# Predictions of a model fitted to DFT (not calculations)

Formula; Symmetry; Method; Interband ε2 (5 eV)
TaW2Si; P4/nmm; ML-r2SCAN; 14.5